Surrogate-model predictions

crystal	method	remark	interfacial work of separation [J m-2]
TaSe3(001) on top of cubic GeTe(110)	ML-r2SCAN+rVV10	this method failed a lab check: work of separation	0.4
TiSb2(110) on top of V3B2(100)	ML-r2SCAN+rVV10	-	3.2
P-3m1 TiS2(0001) on P2/c ZnWO4(110)	ML-r2SCAN+rVV10	-	0.4
Y2C(10-14) on top of NiAl(110)	ML-r2SCAN+rVV10	-	2.2